Calculated results with some random noise added

With approximate HSE06, we obtain for an Al_Hf-F_O pair in monoclinic hafnium oxide a binding energy of the complex ((Al_Hf–F_O)^× from Al_Hf′ + F_O^•, positive if bound) of 0.26 eV. Calculations on an In_Ga-O_N pair in hexagonal gallium nitride with approximate HSE06 yield a binding energy of the complex (Fermi energy at the valence band edge, positive if bound) of -0.03 eV. Calculations on a Li_Zn-V_Zn pair in zinc-blende ZnSe in #216 with approximate HSE06 (remark: Li_Zn–v_Zn can rearrange into a lower defect) yield a binding energy of the complex ((Li_Zn–V_Zn)′ from Li_Zn′ + V_Zn^×, positive if bound) of 0.02 eV. Calculations on Ga on Si's site next to Zn on Si's site in diamond cubic Si in Fd-3m with approximate HSE06 yield a binding energy of the complex (Fermi energy at the conduction band edge, positive if bound) of -0.29 eV. With approximate HSE06, we obtain for a La_Al-Zr_Al pair in alpha-alumina in #167 a binding energy of the complex ((La_Al–Zr_Al)^•• from La_Al^• + Zr_Al^•, positive if bound) of -0.07 eV. Calculations on an As_Si-N_O pair in alpha-quartz silica with approximate HSE06 yield a binding energy of the complex (Fermi energy at mid-gap, positive if bound) of 3.02 eV. With approximate HSE06, we obtain for a Cl_C-Ti_Si pair in 4H-silicon carbide a binding energy of the complex ((Cl_C–Ti_Si)^• from Cl_C^• + Ti_Si^×, positive if bound) of 1.54 eV. Calculations on a Hf_Al-N_i pair in wurtzite aluminum nitride with approximate HSE06 yield a binding energy of the complex ((Hf_Al–N_i)′′ from Hf_Al^• + N_i′′′, positive if bound) of 3.37 eV.